ML-HSE gives a substitutional polonium impurity at the phosphorus site (Po_P) in CoP2 (cobalt diphosphide) (P2_1/c, #14) (remark: further charges may be stable) a transition level above valence band (+1/0) of 0.59 eV. ML-PBEsol + spin-orbit coupling gives Rh1 Ta2 (Pnnm, #58) a phonon-limited resistivity at 300 K of 34.4 μΩ cm.